Surrogate-model predictions for materials that may not exist (not simulated directly)

Formula, Space group, Functional, Result
Ca2ScThC4, C2/m, ML-DFT-r2SCAN, Drude plasma energy ħΩ_p 2.5 eV
tetragonal CaMgSc8S16, P4/mmm, ML-DFT-r2SCAN, Drude plasma energy ħΩ_p 2.8 eV
monoclinic RhVS4, Cm, ML-r2SCAN+rVV10, Drude plasma energy ħΩ_p 0.5 eV
rhombohedral Si2Hg3Pd4Pt4Au3, R3, ML-DFT-r2SCAN, Drude plasma energy ħΩ_p 4.0 eV
trigonal W3Mn8Al, P3m1, ML-DFT-r2SCAN, Drude plasma energy ħΩ_p 1.4 eV
monoclinic Co3ZnB2, C2/m, ML-DFT-r2SCAN, Drude plasma energy ħΩ_p 2.6 eV
rhombohedral Cd3Ni3Te8, R-3m, ML-DFT-r2SCAN, Drude plasma energy ħΩ_p 2.5 eV
orthorhombic Sr5Y2Te5S2, Pmm2, ML-r2SCAN+rVV10, Drude plasma energy ħΩ_p 2.2 eV
orthorhombic Ba3Mg2AlGaAg2, Amm2, ML-DFT-r2SCAN, Drude plasma energy ħΩ_p 2.7 eV
Ti2FeGe, Fm-3m, ML-DFT-r2SCAN, Drude plasma energy ħΩ_p 3.3 eV
tetragonal YAl4, P4/mbm, "ML-r2SCAN, from the Fermi surface", ⟨ħω_p⟩ 4.3 eV
rhombohedral Y2RhAl, R3m, ML-r2SCAN+rVV10, Drude plasma energy ħΩ_p 3.5 eV
tetragonal Tm10Sb6MoAs2, P4/mmm, ML-DFT-r2SCAN, Drude plasma energy ħΩ_p 2.5 eV
La3YMg28Zr20, Imm2, ML-DFT-r2SCAN, Drude plasma energy ħΩ_p 1.7 eV
tetragonal InCu4SnGe6Pd4Pt4, P4mm, ML-DFT-r2SCAN, Drude plasma energy ħΩ_p 4.7 eV
orthorhombic Hf2Co3Ni4, Fmmm, ML-DFT-r2SCAN, Drude plasma energy ħΩ_p 3.2 eV
orthorhombic VWGaB2, Pmmn, ML-DFT-r2SCAN, Drude plasma energy ħΩ_p 3.3 eV
Mg3Zn4Al2, C2/m, ML-DFT-r2SCAN, Drude plasma energy ħΩ_p 6.8 eV
V2CrNi6, C2/m, ML-DFT-r2SCAN, Drude plasma energy ħΩ_p 2.3 eV
tetragonal Cu2Pt4Al3Si, P-4m2, ML-DFT-r2SCAN, Drude plasma energy ħΩ_p 5.3 eV
La8Al2Ge, C2/m, ML-DFT-r2SCAN, Drude plasma energy ħΩ_p 2.2 eV
tetragonal CaNiAlSi2, I-4m2, ML-DFT-r2SCAN, Drude plasma energy ħΩ_p 4.2 eV
monoclinic Y2Sc3Ni2, C2/m, ML-DFT-r2SCAN, Drude plasma energy ħΩ_p 2.2 eV
tetragonal PbLaPaO2, I4mm, ML-DFT-r2SCAN, Drude plasma energy ħΩ_p 3.2 eV